Surrogate-model predictions

{"compound": "F-43m BAs(110)/Pnma CaZrO3(100) interface", "method": "ML-predicted r2SCAN+rVV10", "ideal work of separation (W_sep) [J/m2]": 1.24}
{"compound": "Bi(0001) on Ta-terminated tungsten carbide-structured TaN(10−11)", "method": "ML-predicted r2SCAN+rVV10", "remark": "this method has passed no lab check, and failed one on pairs that react", "separation work [J/m2]": 1.57}
{"compound": "I4/mcm CoSn2(100)/R-3m Bi(0001) interface", "method": "ML-predicted r2SCAN+rVV10", "ideal work of separation (W_sep) [J/m2]": 0.67}
{"compound": "I4/mcm Ta5Si3(101) on I4/mmm KAgO(101)", "method": "ML-predicted r2SCAN+rVV10", "remark": "this method failed a lab check: work of separation", "ideal work of separation (W_sep) [J/m2]": 2.04}
{"compound": "I41md NbP(001) on Pmn21 Ag3PS4(100)", "method": "ML-predicted r2SCAN+rVV10", "remark": "this method failed a lab check: work of separation", "ideal work of separation (W_sep) [J/m2]": 2.73}
{"compound": "Pa-3 SrN2O6(100)/Cmc21 Ca3Ti2O7(100) interface", "method": "ML-predicted r2SCAN+rVV10", "ideal work of separation (W_sep) [J/m2]": 0.52}
{"compound": "Im-3m V(110)/P6222 NbGe2(10-10) interface", "method": "ML-predicted r2SCAN+rVV10", "ideal work of separation (W_sep) [J/m2]": 4.03}
{"compound": "Ce(111) on Li3PO4(010)", "method": "ML-predicted r2SCAN+rVV10", "remark": "this method failed a lab check: a work of adhesion's change between two substrates", "separation work [J/m2]": 0.82}
{"compound": "Cmcm MgTi2O5(110)/P4/nmm Ba2OTe(001) interface", "method": "ML-predicted r2SCAN+rVV10", "ideal work of separation (W_sep) [J/m2]": 0.79}
{"compound": "Fm-3m Pb(111)/P63mc AlN(0001)B interface", "method": "ML-predicted r2SCAN+rVV10", "remark": "this method failed a lab check: work of separation", "ideal work of separation (W_sep) [J/m2]": 1.37}
{"compound": "P6/mmm AlB2(10-11)/P6/mmm NbAu2(10-11) interface", "method": "ML-predicted r2SCAN+rVV10", "ideal work of separation (W_sep) [J/m2]": 2.81}
{"compound": "Pt(001) on HfSi(111) (FeB structure)", "method": "ML-predicted r2SCAN+rVV10", "remark": "this method has passed no lab check, and failed one on pairs that react", "separation work [J/m2]": 5.11}
{"compound": "P-62m TaN(11-20)/Fd-3m Ti2C(100) interface", "method": "ML-predicted r2SCAN+rVV10", "ideal work of separation (W_sep) [J/m2]": 3.16}
{"compound": "P63/mmc Tb(0001) on P21/m MoTe2(001)", "method": "ML-predicted r2SCAN+rVV10", "ideal work of separation (W_sep) [J/m2]": 2.04}
{"compound": "Ibam Ba2ZnAs2(110) on P-3m1 AgScSe2(10-10)", "method": "ML-predicted r2SCAN+rVV10", "ideal work of separation (W_sep) [J/m2]": 0.75}
{"compound": "Pm-3n Nb3Ge(100)/Pm-3m ZrRh3(100) interface", "method": "ML-predicted r2SCAN+rVV10", "ideal work of separation (W_sep) [J/m2]": 5.43}
{"compound": "Pnma NaMgF3(010)/I4/mmm Sr3Ti2O7(001) interface", "method": "ML-predicted r2SCAN+rVV10", "ideal work of separation (W_sep) [J/m2]": 1.97}
{"compound": "W(110) on SnO(001)", "method": "ML-predicted r2SCAN+rVV10", "remark": "this method failed a lab check: a work of adhesion's change between two substrates", "separation work [J/m2]": 1.71}
{"compound": "P4/mmm TiAlN2(001) [rock salt (100)]/Fd-3m LuRh2(110) interface", "method": "ML-predicted r2SCAN+rVV10", "ideal work of separation (W_sep) [J/m2]": 3.14}
{"compound": "Fe(110) on SrSnO3(001)", "method": "ML-predicted r2SCAN+rVV10", "remark": "this method failed a lab check: a work of adhesion's change between two substrates", "separation work [J/m2]": 2.5}
{"compound": "Mg(0001) on quartz-structured SiO2(0001)", "method": "ML-predicted r2SCAN+rVV10", "remark": "this method failed a lab check: a work of adhesion's change between two substrates", "separation work [J/m2]": 0.19}
{"compound": "R3m GeTe(11-20)/R-3m MgCN2(11-20) interface", "method": "ML-predicted r2SCAN+rVV10", "ideal work of separation (W_sep) [J/m2]": 0.63}
{"compound": "Pm-3m ZrIr3(100)/R-3c LaCuO3(01-12) interface", "method": "ML-predicted r2SCAN+rVV10", "ideal work of separation (W_sep) [J/m2]": 6.1}
{"compound": "Pm-3m Ni3Si(100)/P63mc ZnO(10-10) interface", "method": "ML-predicted r2SCAN+rVV10", "remark": "this method failed a lab check: work of separation", "ideal work of separation (W_sep) [J/m2]": 2.15}